Estimates, from a fitted model

For each compound: ML-estimated volume per atom [Å³]; ML-estimated thermal conductivity k [W/(cm K)]; ML-estimated bulk modulus [GPa]; ML-estimated polycrystalline Young's modulus [GPa]; ML-estimated highest optical phonon frequency [cm⁻¹]
Sr4Sb2O 30.1, 0.0115, 45.8, 69, 290
Sr2PbC4N4O6 13.30, 0.0177, 52, 60, 1900
NaVIrO5 12.45, 0.0346, 72, 90, 900
PrPt2P2 17.04, 0.152, 148, 160, 410
NaSr4Al2B8I3O18 14.41, 0.0192, 61, 80, 1500
CsAlH4 19.84, 0.0222, 9.1, 14, 1800
V2CuAg2P2O12 12.02, 0.0146, 69, 78, 1200
Ba5GaSb2 40.8, 0.0059, 26.0, 36, 140
BiSbF8 15.17, 0.0104, 27.3, 46, 670
EuLiAs 22.9, 0.0283, 42.7, 78, 290
Cs5Li2EuF10 20.2, 0.0097, 28.4, 35, 450
MgNb2SiO8 11.62, 0.0200, 164, 190, 1000
RbAg2 28.8, 0.397, 28.3, 29, 150
WC3OS2Cl7 23.5, 0.0157, 9.9, 13, 1400
Sr2ZnP2 25.5, 0.0209, 52, 77, 290
Cr2Cu5H4S10 17.05, 0.0248, 40.8, 46, 1300